Estimated by a model fitted to DFT

3C-silicon carbide (F-43m, no. 216), nearest-neighbor Cl_C–v_Si pair | ML-estimated HSE06 | binding energy (positive if they attract) (Cl_C(+3) + v_Si(-1) → Cl_C–v_Si(+2)) 4.39 eV
HfO2 (Pca21), vacancy of Hf next to interstitial O | ML-predicted HSE06 (remark: shallow levels aren't counted) | transition level below conduction band (0/-2) 4.2 eV